Approximate values: calculated results with some random noise added.

For the (2−/1−) CTL above the VBM of the complex formed by Mg substituting for Zr and Mg substituting for Zr in m-zirconium oxide (remark: the host may rearrange around Mg_Zr–Mg_Zr(-1)), approximate PBE0 yields 1.90 eV.
Within approximate r2SCAN meta-GGA, the Em in the (0 0 1) plane for Be migration by the interstitial mechanism in SiC (P63mc, 4H, charge +2) comes to 1.92 eV.
If you need the n-SBH for a tetragonal NbAs(001)/tetragonal NaMgAs(001) Schottky contact (remark: this method failed a lab check: a barrier's change between two metals on one substrate), approximate r²SCAN+rVV10 with HSE06 band edges gives -0.12 eV.
In the case of the complex formed by C substituting for O and Nb substituting for Hf in monoclinic hafnium dioxide, the relative energy of the most stable configuration found at 4.45 Å separation (q = -1, closest pair set to zero) from approximate r2SCAN meta-GGA is about 1.21 eV.
For the complex formed by S substituting for N and a missing N atom in wurtzite aluminium nitride (remark: S_N–v_N(+4) may not be converged), the (3+/4+) CTL above the VBM expected from approximate PBE0 is about 1.4 eV.
For the ΔEm for 3D migration for vacancy-assisted diffusion of substitutional F on O sites in zirconium(IV) silicate (ZrSiO4) (I41/amd, zircon-type, 3+ charge state) (remark: The r2SCAN search in 324 sites also met a path whose top is at only about 2.3 eV), the approximate HSE06 hybrid DFT value is 2.6 eV.
Approximate r²SCAN+rVV10 with HSE06 band edges predicts the n-SBH for Fm-3m GdSb(100) on Fd-3m Ag2MoO4(110) (remark: this method failed a lab check: a barrier's change between two metals on one substrate; 4f levels left out) to be 1.7 eV.
With exchange and correlation described by approximate r2SCAN meta-GGA, the shift in band alignment of silicon with respect to Si0.75Ge0.25 for C substituting for Ge or Si at the Si/Si0.75Ge0.25(001) interface (incorporated dose: 0.41x10^14 at/cm2) (remark: the alloy is an ordered stand-in) is about 0.0 eV.
If you need the interfacial interstitial energy relative to the main interface site for H_i at the Al0.25Ga0.75As/GaAs(001) heterointerface (incorporated dose: 1.56x10^14 at/cm2), approximate r2SCAN meta-GGA gives -0.04 eV.
Property: binding energy of the complex for neutral pair from neutral constituents (positive = bound); system: the complex formed by N substituting for O and a missing O atom in hafnium(IV) silicate (HfSiO4) (I41/amd); approximate HSE06 hybrid DFT value: about 1.04 eV.
When a PtSeS/WSi2N4 heterobilayer (remark: this method failed a lab check: barrier for holes) is treated with approximate r²SCAN+rVV10 with HSE06 band edges, the band offset VBM(WSi2N4) − VBM(PtSeS) is about 0.81 eV.
